* TeSmRhO₄ (space group P4₁22): ML-r2SCAN hole effective mass along the c axis 4.0 m_0
* KBi2O3F (space group P21/m): ML-r2SCAN+rVV10 and r2SCAN electron polaron effective mass 1.47 m_0
* Mn2InIrO6 (space group R3): ML-r2SCAN shifted to the HSE06 gap refractive index at 589 nm 2.11
* Ra₂CuSi (space group P2₁/m): ML-r2SCAN ħω_p (max) 2.88 eV